ML estimates (not first-principles results)

According to ML-r²SCAN, the CdSe(0001)–Zr₂Ga interface has a γ_int of -0.62 J m⁻².
According to ML-r²SCAN, the 6H-SiC(0001)–TiSi interface has a γ_int of 2.04 J m⁻².
According to ML-r²SCAN, the Ga₂AsP(110)–MnSi interface has a γ_int of 2.15 J m⁻².
According to ML-r²SCAN, MnSi on diamond(001) has a γ_int of 4.50 J m⁻².
At the ML-r²SCAN level, the Ga₂AsSb(110)–TiZn₃ interface shows a γ_int of 0.64 J m⁻².
According to ML-r²SCAN, the CdZnTe₂(110)–PtGa₂ interface has a γ_int of 0.77 J m⁻².
At the ML-r²SCAN level, HfC on ZnS(110) shows a γ_int of 0.27 J m⁻².
At the ML-r²SCAN level, the Si(100)–PdGa₅ interface shows a γ_int of 0.67 J m⁻².
According to ML-r²SCAN, the InGaP₂(110)–Nb₃Au₂ interface has a γ_int of 0.23 J m⁻².
At the ML-r²SCAN level, the BAs(110)–HfGe₂ interface shows a γ_int of 0.85 J m⁻².
According to ML-r²SCAN, the Ge(111)–AgZn interface has a γ_int of 0.65 J m⁻².
According to ML-r²SCAN, the c-BN(110)–ReO₃ interface has a γ_int of -1.01 J m⁻².
According to ML-r²SCAN, Ca2N on CdZnTe2(110) has a γ_int of -1.23 J m⁻².
According to ML-r²SCAN, the Ge(100)–OsO₂ interface has a γ_int of -1.06 J m⁻².
According to ML-r²SCAN, the InGaAs₂(001)–TaAl₃ interface has a γ_int of 1.08 J m⁻².
According to ML-r²SCAN, the AlGaAs₂(110)–IrGe interface has a γ_int of 0.88 J m⁻².
At the ML-r²SCAN level, the AlGaN₂(10-10)–RhO₂ interface shows a γ_int of -0.96 J m⁻².
At the ML-r²SCAN level, the AlGaAs₂(110)–TiIr interface shows a γ_int of 0.76 J m⁻².
According to ML-r²SCAN, the AlP(001)–Be₄B interface has a γ_int of 1.43 J m⁻².
At the ML-r²SCAN level, ZrZn on CdSe(0001) shows a γ_int of -0.43 J m⁻².
According to ML-r²SCAN, the InP(110)–Co₂Si interface has a γ_int of 1.37 J m⁻².
According to ML-r²SCAN, the AlGaSb₂(001)–YIn interface has a γ_int of -0.50 J m⁻².
According to ML-r²SCAN, the InAs(100)–Lu₅Si₃ interface has a γ_int of -0.62 J m⁻².
At the ML-r²SCAN level, the Ga₂AsSb(110)–ScRh interface shows a γ_int of 0.37 J m⁻².